Learned estimates of DFT results (not simulated directly)

formula & space group & method & mean atomic volume [Å³ per atom] \\
\hline
AmPdBa$_{2}$O$_{6}$ & Fm$\bar{3}$m, #225 & ML-r²SCAN & 14.7 \\
Fe6Ni2Te3CSe3 & R-3m & ML-r²SCAN & 18.1 \\